Estimates, from a fitted model

For each compound: ML-estimated volume per atom [Å³]; ML-estimated formation enthalpy [eV/atom]; ML-estimated Debye temperature Θ_D [K]; ML-estimated coefficient of thermal conductivity [W m⁻¹ K⁻¹]
K5Pd2AuF16 = 15.31 -2.19 232 1.14
H10C5Se2N2O4F6 = 10.72 -0.85 247 1.16
Li9N1.4S2.6 = 12.47 -1.06 609 3.45
KCaHC2O3 [P-1] = 13.44 -1.64 373 2.41
BaMn4O7Y = 12.99 -2.57 416 2.15
LaEuMg = 35.8 -0.12 159 4.83
BaVH7C2O8 = 10.17 -1.47 342 1.50
Cs2TiN4O13 = 15.12 -1.06 254 1.05
K3AlV3NO9 = 15.61 -2.39 365 1.78
Zr3Co4Ge2 = 14.92 -0.64 422 10.5
K5Sm3In2Te10 = 35.5 -1.24 160 0.74
Ca3TmS3BrO13 = 14.18 -2.59 388 1.75
Fe3P0.8Te0.2 = 12.30 -0.27 358 4.27
Cr6CoS2 = 12.60 -0.33 436 4.37
CsMnH4O2I4 = 25.4 -1.06 130 0.72
CaF3Li = 11.06 -3.82 548 3.76